# Learned estimates of DFT results for real and hypothetical materials

| compound | symmetry | case | functional | remark | (+1/0) defect level above the top of the valence band [eV] |
|---|---|---|---|---|---|
| AlV3O9 | C2/c | F on O's site | ML-r2SCAN with HSE06 band edges | further charges may be stable | 2.73 |
| ZnSnS₃ | R3c, no. 161 | tin-site niobium (NbSn) | ML-HSE06 | further charges may be stable | 1.10 |
| RbPt₂S₃ | R-3m, no. 166 | sulfur-site oxygen (OS) | ML-HSE06 | further charges may be stable | 0.09 |
| Tb₃CuSnS₇ | P6₃, no. 173 | terbium-site zirconium (ZrTb) | ML-HSE06 | further charges may be stable; 4f levels left out | 1.94 |
| SrZr4(AsO4)6 | R-3 | Mn on Zr's site | ML-DD-RSH-CAM | further charges may be stable | 1.60 |
| ordered Ga₀.₅Al₀.₅Sb | P-4m2, no. 115 | gallium-site silicon (SiGa) | ML-r2SCAN+rVV10 with HSE06 band edges | further charges may be stable | 1.08 |
| GaS | P6₃/mmc, no. 194 | sulfur-site arsenic (AsS) | ML-r2SCAN+rVV10 with HSE06 band edges | further charges may be stable | 0.09 |
| BaAu₃GaS₄ | P2₁/c, no. 14 | gallium monovacancy (VGa) | ML-r2SCAN with HSE06 band edges | further charges may be stable | 0.47 |
| Sc₄SiS₈ | Pmmm, no. 47 | antisite scandium on the silicon sublattice (ScSi) | ML-r2SCAN with HSE06 band edges | further charges may be stable | 0.19 |
| Ba₃LaNb₃O₁₂ | P-1, no. 2 | interstitial hydrogen (Hᵢ) | ML-DD-RSH-CAM | further charges may be stable | 4.83 |
| Cd₄OS₃ | Pmn2₁, no. 31 | oxygen-site chlorine (ClO) | ML-DD-RSH-CAM | further charges may be stable | 2.31 |
| SrTi(PO4)2 | P-1 | La on Sr's site | ML-HSE06 | further charges may be stable | 3.46 |
| ordered MgSe₀.₇₅S₀.₂₅ | Pmn2₁, no. 31 | magnesium-site cobalt (CoMg) | ML-r2SCAN+rVV10 with HSE06 band edges | further charges may be stable | 0.57 |
| TaOI₂Cl | C2/m, no. 12 | iodine monovacancy (VI) | ML-HSE06 | further charges may be stable | 1.66 |
| MgSnN₂ | I-42d, no. 122 | magnesium-site praseodymium (PrMg) | ML-r2SCAN with HSE06 band edges | further charges may be stable; 4f levels left out | 2.13 |
| ZnIn₂O₄ | Fd-3m, no. 227 | zinc-site aluminum (AlZn) | ML-r2SCAN with HSE06 band edges | further charges may be stable | 2.91 |
| Si₃N₄ | P31c, no. 159 | antisite nitrogen on the silicon sublattice (NSi) | ML-HSE06 | further charges may be stable | 1.29 |
| Al₂In₅Ga₃Sb₁₀ | Pmc2₁, no. 26 | antimony monovacancy (VSb) | ML-DD-RSH-CAM | further charges may be stable | 0.44 |
| NaGaCr2O8 | P-1 | interstitial O | ML-r2SCAN with HSE06 band edges | further charges may be stable | 1.77 |
| Ba₃SiO₄(O₂) | C2/c, no. 15 | silicon monovacancy (VSi) | ML-HSE06 | further charges may be stable | 1.17 |
| SrSiN₂ | Pna2₁, no. 33 | strontium self-interstitial (Srᵢ) | ML-HSE06 | further charges may be stable | 3.66 |
| Sc₂O₃ | Ia-3, no. 206 | oxygen-site chlorine (ClO) | ML-r2SCAN with HSE06 band edges | further charges may be stable | 4.96 |
| Ba₂GaGeN | P2₁/m, no. 11 | interstitial hydrogen (Hᵢ) | ML-HSE06 | further charges may be stable | 0.35 |
| CuHg2InS4 | Pmn21 | Au on S's site | ML-HSE06 | further charges may be stable | 0.63 |